Surrogate-model predictions

Task: estimate the ML-estimated r²SCAN+rVV10 result for Ga(010)/MoO$_{2}$($\bar{1}$01) (remark: this method has passed no lab check, and failed one on pairs that react).
Answer: W$_{sep}$ 1.2 J/m²

Q: What does ML-estimated r²SCAN+rVV10 give for KDyS$_{2}$(10$\bar{1}$4) with a WTe$_{2}$(001) overlayer (remark: this method failed a lab check: work of separation)?
A: The W$_{sep}$ is 0.3 J/m².

Task: estimate the ML-estimated r²SCAN+rVV10 result for CuZn(110) on OsO2(101) (rutile structure) (remark: this method has passed no lab check, and failed one on pairs that react).
Answer: W$_{sep}$ 1.9 J/m²

Task: estimate the ML-estimated r²SCAN+rVV10 result for LiH(100) with a Ru$_{5}$Si$_{3}$(010) overlayer (remark: this method failed a lab check: work of separation).
Answer: W$_{sep}$ 1.2 J/m²

Q: What does ML-estimated r²SCAN+rVV10 give for Fm-3m ScS(100) on Pmc21 AlGaN2(100) [wurtzite (11-20)] (remark: this method failed a lab check: work of separation)?
A: The W$_{sep}$ is 2.4 J/m².

Q: What does ML-estimated r²SCAN+rVV10 give for Ni(111)/TaSi$_{2}$(11$\bar{2}$1) (remark: this method has passed no lab check, and failed one on pairs that react)?
A: The W$_{sep}$ is 4.5 J/m².

Task: estimate the ML-estimated r²SCAN+rVV10 result for TaRu(111) with an Au(100) overlayer.
Answer: W$_{sep}$ 3.5 J/m²

Task: estimate the ML-estimated r²SCAN+rVV10 result for MgPd(110) with a ZrSi$_{2}$(001) overlayer.
Answer: W$_{sep}$ 2.5 J/m²

Q: What does ML-estimated r²SCAN+rVV10 give for Ta$_{2}$O$_{5}$(100) with a Na$_{2}$Se(111) overlayer?
A: The W$_{sep}$ is 0.5 J/m².

Task: estimate the ML-estimated r²SCAN+rVV10 result for NaN$_{3}$(11$\bar{2}$0) with a KTaO$_{3}$(100) overlayer.
Answer: W$_{sep}$ 0.3 J/m²

Task: estimate the ML-estimated r²SCAN+rVV10 result for Ho$_{2}$O$_{2}$Se(0001) with a BaS(100) overlayer.
Answer: W$_{sep}$ 0.5 J/m²

Q: What does ML-estimated r²SCAN+rVV10 give for P212121 Ag2SiO3(001) on Pa-3 MgTe2(100)?
A: The W$_{sep}$ is 1.1 J/m².

Q: What does ML-estimated r²SCAN+rVV10 give for Bi$_{2}$SiO$_{5}$(110) with a Pd$_{4}$S(001) overlayer (remark: this method failed a lab check: work of separation)?
A: The W$_{sep}$ is 1.3 J/m².

Task: estimate the ML-estimated r²SCAN+rVV10 result for SrO(100) with a WO$_{3}$(001) overlayer.
Answer: W$_{sep}$ 0.4 J/m²

Q: What does ML-estimated r²SCAN+rVV10 give for KMgH$_{3}$(110) with a MgAu(111) overlayer (remark: this method failed a lab check: work of separation)?
A: The W$_{sep}$ is 1.1 J/m².

Q: What does ML-estimated r²SCAN+rVV10 give for Sr(111)/Si-terminated Ti$_{3}$SiC$_{2}$(0001) (remark: this method has passed no lab check, and failed one on pairs that react)?
A: The W$_{sep}$ is 2.3 J/m².